These calculated values have been blurred a little, so none is exact

With approximate HSE06, we obtain for Ta on Sn's site next to a vacancy of Sn in tetragonal rutile SnO2 (remark: Ta_Sn–v_Sn(+2) can rearrange into a lower defect; the host may rearrange around Ta_Sn–v_Sn(+2); a lower state of Ta_Sn–v_Sn(+2) may be missing; Ta_Sn–v_Sn can rearrange into a lower defect; v_Sn(0) can rearrange into a lower defect; the host may rearrange around v_Sn(0); v_Sn can rearrange into a lower defect) a stabilization energy of the pair in Ta_Sn(+1) + v_Sn(0) + h⁺ → Ta_Sn–v_Sn(+2) of 2.71 eV.
Calculations on the first-neighbour pair formed by one Ni atom in an interstitial position and Zn substituting for Si in silicon with approximate HSE06 yield a pair binding energy for a Fermi level at the conduction band's bottom of 0.65 eV.
With approximate HSE06, we obtain for the C_S-Ti_Mo pair in bulk 2H-MoS2 an association energy for C_S(0) + Ti_Mo(-2) → C_S–Ti_Mo(-2) of -0.07 eV.
Calculations on substitutional Si on the Al site directly beside C on the O sublattice in alpha-Al2O3 in R-3c with approximate HSE06 (remark: C_O–Si_Al(+5) has rearranged away from the named sites; C_O–Si_Al(+5) may not be converged; the host may rearrange around C_O–Si_Al(+5); C_O(+4) may not be converged) yield a fixed-charge binding energy (q = +5) of -0.82 eV.
Calculations on Hf replacing an In atom paired with a vacancy on the O site in InGaZnO4 in P2/m (an ordered alloy) with approximate HSE06 yield an energy gain upon Hf_In(+1) + v_O(0) → Hf_In–v_O(+1) of 0.32 eV.
With approximate HSE06, we obtain for a nearest-neighbor pair of Ge in place of one Al atom and Ca at an Al site in wurtzite AlN a neutral binding energy of 4.99 eV.
With approximate HSE06, we obtain for Sc at a site normally held by Zr and the Cl-on-O substitution side by side in monoclinic ZrO2 in P21/c (remark: the host may rearrange around Cl_O–Sc_Zr(+4); the host may rearrange around Cl_O(+3); the host may rearrange around Sc_Zr(+1)) an energy released by the reaction Cl_O(+3) + Sc_Zr(+1) → Cl_O–Sc_Zr(+4) of 0.86 eV.
Calculations on Si on Hf's site next to interstitial Cu in monoclinic HfO2 with approximate HSE06 yield a binding energy of the pair in charge state +1 of 1.48 eV.
Calculations on the S vacancy with the Cl_S substitutional defect as its nearest neighbour in zinc-blende ZnS with approximate HSE06 (remark: the host may rearrange around Cl_S–v_S(-1)) yield a binding energy for E_F pinned at the conduction band's bottom of 0.99 eV.
Calculations on substitutional Hf on the In sublattice next to Zr replacing an In atom in bixbyite In2O3 with approximate HSE06 yield a binding energy of the pair in charge state +2 of -0.38 eV.
With approximate HSE06, we obtain for a vacancy left by a missing Se atom and O occupying one Se site side by side in bulk 2H-WSe2 a defect-pair binding energy for O_Se(0) + v_Se(0) → O_Se–v_Se(0) of 0.58 eV.
Calculations on C at an O site next to C in place of one O atom in HfZrO4 in Pc (an ordered alloy) with approximate HSE06 (remark: a level of C_O–C_O may be missing) yield a pair binding energy for a Fermi level at the conduction band's bottom of -0.8 eV.